README: all listed values are machine-learned estimates of what the stated method would give and should not be cited as calculations or measurements. Some random noise has been added.

The ML-hybrid DFT (HSE06) functional places the binding energy Eb (energy cost of separating the pair) for neutral pair from neutral constituents for the vacancy–Ca complex (V_Si–Ca_Si) in zinc-blende Si0.5Ge0.5 (atomically ordered alloy) at 2.8 eV.
The interfacial dopant segregation energy for a single hydrogen interstitial at the interface of Si(111) with an overlayer of ZrGe (remark: an idealized interface), according to ML-DFT (r2SCAN), is about -1.25 eV.
For reference, the ML-DFT (r2SCAN) dopant segregation energy (positive if the dopant prefers the semiconductor interior to every interface site) for a substitutional nitrogen atom where Pt7Cu meets Si(110) (remark: an idealized interface) is about -3.25 eV.
When Ag at the Ge position paired with the Al interstitial (Ag_Ge–Al_i) in zinc blende Si0.5Ge0.5 (long-range-ordered alloy) is treated with ML-hybrid DFT (HSE06), the association energy (neutral pair from neutral constituents, energy released on pairing) is about 3.06 eV.
According to ML-hybrid DFT (HSE06), the binding energy of the complex (energy released on pairing) for neutral defects for interstitial B next to interstitial Fe in zinc-blende CdTe (F-43m) equals 2.96 eV.
Going by ML-DFT (r2SCAN), the interface segregation energy for the Ag_i defect at the buried interface of PtIn2-covered Si(001) (remark: an idealized interface) should be -2.11 eV.
